# Predictions of a model fitted to DFT (not first-principles results)

Compound; Symmetry; Functional; Remark; Result
tetragonal Mo5Ta7; P4/mmm; ML-r2SCAN; -; room-temperature resistivity 10.3 micro-ohm cm
monolayer SnS on TiTe2; -; ML-r²SCAN+rVV10 with HSE06 band edges; this method failed a lab check; Schottky barrier height for electrons 1.72 eV